Surrogate-model predictions

TbZn(110)/CuAl(11-2) junction by ML-estimated r2SCAN+rVV10 => interface separation energy 2.52 J/m2
Co<sub>2</sub>FeAl(111)/tetragonal YSi<sub>2</sub>(001) junction by ML-estimated r2SCAN+rVV10 => interface separation energy 4.16 J/m2
ilmenite-structured ZnTiO<sub>3</sub>(0001)–Y(0001) interface by ML-estimated r2SCAN+rVV10 (remark: this method failed a lab check: a work of adhesion's change between two substrates) => work of interfacial separation per unit area 2.78 J/m2
I4/mmm HfH2(101) on I41/amd YSi2(103) by ML-estimated r2SCAN+rVV10 => interface separation energy 1.78 J/m2
NdMg<sub>2</sub>(111)/Nb<sub>3</sub>Pt(111) junction by ML-estimated r2SCAN+rVV10 => interface separation energy 3.17 J/m2
HoHg(100)/Nb<sub>3</sub>Sn(100) junction by ML-estimated r2SCAN+rVV10 => interface separation energy 3.24 J/m2
TaTe<sub>2</sub>(20-1)/LuNiSb(110) junction by ML-estimated r2SCAN+rVV10 (remark: this method failed a lab check: work of separation) => interface separation energy 0.99 J/m2
TiN(001) on Mg-ended KMgF3(001) (cubic perovskite structure) by ML-estimated r2SCAN+rVV10 (remark: this method failed a lab check: a work of adhesion's change between two substrates) => work of interfacial separation per unit area 0.58 J/m2